# A fitted model's guesses for possibly hypothetical materials (not first-principles results)

* Li2PtCl5 in Cmcm: ML-r2SCAN+rVV10 Drude plasma energy ħΩ_p 2.54 eV
* CaMg14Hf in C2/m: ML-r2SCAN meta-GGA Drude plasma energy ħΩ_p 3.76 eV
* beta-LaNi5H7: ML-r2SCAN, from the Fermi surface mean plasma energy ħω_p 2.15 eV
* InGaPd5Pt5 in C2/m: ML-r2SCAN meta-GGA Drude plasma energy ħΩ_p 4.00 eV
* Ir6NiPt5 in Immm: ML-r2SCAN meta-GGA Drude plasma energy ħΩ_p 5.04 eV
* Y2Pd5Ga4 in Fmmm: ML-r2SCAN meta-GGA Drude plasma energy ħΩ_p 3.53 eV
* Ru2BrCl5 in Pmmn: ML-r2SCAN+rVV10 Drude plasma energy ħΩ_p 1.42 eV
* CaMgRu in C2/m: ML-r2SCAN meta-GGA Drude plasma energy ħΩ_p 3.46 eV
* Y6NiS4 in Cmcm: ML-r2SCAN meta-GGA Drude plasma energy ħΩ_p 2.48 eV
* Cs2Ni33Ge15 in P4/mmm: ML-r2SCAN meta-GGA Drude plasma energy ħΩ_p 2.54 eV
* CuHf2Se4 in Fd-3m: ML-r2SCAN, from the Fermi surface mean plasma energy ħω_p 3.11 eV
* SrPt in Cmcm: ML-r2SCAN meta-GGA Drude plasma energy ħΩ_p 1.31 eV